However they are worded, all statements below give machine-learned estimates of the named method's results, not calculations or measurements. Some random noise has been added.

The defect-pair binding energy obtained with ML-HSE06 for Bi on the Al sublattice as a nearest neighbour of interstitial Ta in α-Al2O3 (remark: all defects neutral) is 1.0 eV.
Checked the ML-HSE06 pair binding energy (energy of the isolated neutral defects minus that of the neutral pair) for Na on the Sr sublattice paired with the C_O substitutional defect at nearest-neighbour distance in tetragonal SrTiO3 and got -0.1 eV.
Applied to Zr at an interstitial site adjacent to B substituting for Al in α-Al2O3 (remark: all defects neutral), ML-HSE06 gives the defect-defect binding energy as 4.7 eV.
The ML-HSE06 data give the pair dissociation energy (energy needed to split the neutral pair into isolated neutral defects) for GaP (F-43m) with interstitial O sitting right next to Ni at an interstitial site as about 1.06 eV.
The ML-HSE06 defect-pair binding energy (all species neutral, positive for attraction) for Br at a site normally held by Se and an extra Li atom on the monolayer side by side in monolayer MoSe2 is about 0.9 eV.
Turning to the first-neighbour pair formed by the Pd_W substitutional defect and the Au interstitial in bulk 2H-WS2, the ML-HSE06 defect-pair binding energy (all species neutral, positive for attraction) amounts to about 1.3 eV.
The table lists the ML-HSE06 binding energy for a single F interstitial immediately neighbouring an extra Li atom between lattice sites in SnO (P4/nmm) (remark: all defects neutral) as 1.0 eV.
For a single Si atom replacing Hf directly beside interstitial Ti in HfO2 (P21/c), we find the ML-HSE06 pair stabilization energy (energy saved by combining two neutral defects into a neutral complex) to be about 2.4 eV.
As for Br substituting for S with O substituting for S as its nearest neighbour in monolayer WS2, the neutral binding energy (referenced to the two isolated neutral defects, positive if pairing is favoured) with ML-HSE06 comes out at about 0.7 eV.
With ML-HSE06, the defect-defect binding energy for interstitial Cu and a single Au atom replacing Ge in adjacent positions in the quartz-type GeO2 lattice (remark: all defects neutral) is about 4.1 eV.
[ML-HSE06] The association energy (energy released on pairing, with all species neutral) for a single Au interstitial and the Cr_i defect side by side in zinc-blende BAs is 1.5 eV.
For a system consisting of a complex of the Pd_B substitutional defect and B at an interstitial site at nearest-neighbour separation in cubic BN, the ML-HSE06 pair binding energy (energy of the isolated neutral defects minus that of the neutral pair) is 2.1 eV.
Based on ML-HSE06, the pair stabilization energy (energy saved by combining two neutral defects into a neutral complex) for CdTe (F-43m) with one Ta atom in place of a host Cd atom sitting right next to Cl on the Te sublattice is estimated at 0.1 eV.
For the nearest-neighbour pair of the Ti-on-Si substitution and a single Br atom replacing O in zircon, ZrSiO4 (remark: all defects neutral), the defect-defect binding energy expected from ML-HSE06 is 1.9 eV.
Result for P on the O sublattice and an interstitial Ti atom in adjacent positions in the MgO lattice (remark: all defects neutral), ML-HSE06 level, pair binding energy: 6.2 eV.
The short answer is that the ML-HSE06 neutral-state binding energy for a defect pair in BAs with Y substituting for B next to the Cl_As substitutional defect is 2.66 eV.
The value we adopt for the ML-HSE06 neutral binding energy (referenced to the two isolated neutral defects, positive if pairing is favoured) of substitutional Mo on the Ga site paired with an interstitial F atom at nearest-neighbour distance in GaP is 1.63 eV.
